Approximate values: calculated results with some random noise added.

Note on ZrNBr/BiITe bilayer (remark: this method failed a lab check: barrier for holes): Ev(BiITe) - Ev(ZrNBr) with approximate r2SCAN+rVV10 with HSE06 band edges is about 0.81 eV.
In approximate r2SCAN+rVV10 with HSE06 band edges, the Ev(MoTeS) - Ev(MgAl₂Se₄) associated with MgAl2Se4 on MoTeS (remark: this method failed a lab check: barrier for holes) is about -1.40 eV.
The Ev(ZrS₂) - Ev(Mo₀.₇₅W₀.₂₅S₂) for MoₓW₁₋ₓS₂ (x = 0.75)/ZrS₂ bilayer (remark: this method failed a lab check: barrier for holes), according to approximate r2SCAN+rVV10 with HSE06 band edges, is about -0.4 eV.
For SnSb₂Te₄/In2Se3-oct bilayer (remark: unreliable, as it has next to no gap; this method failed a lab check: barrier for holes), approximate r2SCAN+rVV10 with HSE06 band edges gives the Ev(In₂Se₃-oct) - Ev(SnSb₂Te₄) as about -1.74 eV.
For a system consisting of AlOCl/SnS bilayer (remark: this method failed a lab check: barrier for holes), the approximate r2SCAN+rVV10 with HSE06 band edges Ev(SnS) - Ev(AlOCl) is about 3.49 eV.
When WSeS/MoₓW₁₋ₓSe₂ (x = 0.5) bilayer (remark: this method failed a lab check: barrier for holes) is treated with approximate r2SCAN+rVV10 with HSE06 band edges, the Ev(Mo₀.₅W₀.₅Se₂) - Ev(WSeS) is about 0.39 eV.
Applied to PtSeTe on HfSe2 (remark: unreliable, as it has next to no gap; this method failed a lab check: barrier for holes), approximate r2SCAN+rVV10 with HSE06 band edges gives the Ev(HfSe₂) - Ev(PtSeTe) as about -1.0 eV.
The Ev(PtSTe) - Ev(SnSb₂Te₄) for SnSb₂Te₄/PtSTe bilayer (remark: this method failed a lab check: barrier for holes), according to approximate r2SCAN+rVV10 with HSE06 band edges, is -0.3 eV.
The predicted Ev(PbI₂) - Ev(PtSTe) for PtSTe/PbI₂ bilayer (remark: this method failed a lab check: barrier for holes), using approximate r2SCAN+rVV10 with HSE06 band edges, is -1.7 eV.
Method: approximate r2SCAN+rVV10 with HSE06 band edges; property: Ev(MoSTe) - Ev(PbFI); structure: PbFI/MoSTe bilayer (remark: this method failed a lab check: barrier for holes); value: about 2.7 eV.
The Ev(WSi₂N₄) - Ev(HgI₂) obtained with approximate r2SCAN+rVV10 with HSE06 band edges for HgI₂/WSi₂N₄ bilayer (remark: this method failed a lab check: barrier for holes) is about 0.68 eV.
